Rough figures, taken from calculations and perturbed at random

## monoclinic HfO2 in P21/c, Ti on Hf's site next to interstitial F
approximate HSE06 hybrid DFT results
remark: the host may rearrange around Ti_Hf–F_i(0); Ti_Hf–F_i can rearrange into a lower defect; the host may rearrange around F_i(0); F_i can rearrange into a lower defect
Eb (positive = bound) for (Ti_{Hf}-F_{i})^{0} formed from Ti_{Hf}^{0} + F_{i}^{0}: 0.06 eV